Formula & Method & Remark & Work of interfacial separation [J m⁻²] \\
\hline
La2TiO5 (001) [Pnma]/AlGaAs2 (112) [P-4m2] [zincblende (110)] interface & ML-r2SCAN+rVV10 & this method failed a lab check & 1.45 \\
Na2S5 (011) [Pnma]/Mn2Au (103) [I4/mmm] interface, fit 2 & ML-r2SCAN+rVV10 & this method failed a lab check & 1.86 \\
VB (010) [Cmcm]/LaAlO3 (01-12) [R-3c] interface & ML-r2SCAN+rVV10 & this method failed a lab check & 2.02 \\
LaCuO2 (01-12) [R-3m]/CuInSe2 (110) [I-42d] interface & ML-r2SCAN+rVV10 & this method failed a lab check & 0.70 \\
MoC (11-20) [P-6m2]/AlAs (100) [F-43m] interface & ML-r2SCAN+rVV10 & this method failed a lab check & 2.66 \\
R-3m Bi(01-15) on Ia-3 Tm2O3(110) & ML-r2SCAN+rVV10 & this method failed a lab check & 0.51 \\
NbP (001) [I41md]/HfS2 (0001) [P-3m1] interface & ML-r2SCAN+rVV10 & this method failed a lab check & 2.09 \\
Pr (0001) [P63/mmc]/Pd4Se (100) [P-421c] interface & ML-r2SCAN+rVV10 & this method failed a lab check & 4.07 \\
Ti3AlN (110) [Pm-3m]/Mo2N (001) [I41/amd] interface & ML-r2SCAN+rVV10 & this method failed a lab check & 4.73 \\
TiH2 (101) [I4/mmm]/Cu2HgGeS4 (001) [I-42m] interface & ML-r2SCAN+rVV10 & this method failed a lab check & 1.04 \\
Te (10-10) [P3121]/HfS3 (001) [P21/m] interface & ML-r2SCAN+rVV10 & this method failed a lab check & 0.24 \\
BaF2 (111) [Fm-3m]/LaGaO3 (110) [Pnma] interface & ML-r2SCAN+rVV10 & this method failed a lab check & 0.88 \\
Sm (0001) [P63/mmc]/TlErS2 (0001) [R-3m] interface & ML-r2SCAN+rVV10 & this method failed a lab check & 0.94 \\
YIr2 (111) [Fd-3m]/WC (10-10) [P-6m2] interface, fit 2 & ML-r2SCAN+rVV10 & this method failed a lab check & 4.19 \\
PaN (100) [Fm-3m]/CuPN2 (101) [I-42d] interface & ML-r2SCAN+rVV10 & this method failed a lab check & 3.38 \\
Al5C3N (0001) [P63/mmc]/ZnS (10-10) [P63mc] interface & ML-r2SCAN+rVV10 & this method failed a lab check & 0.63 \\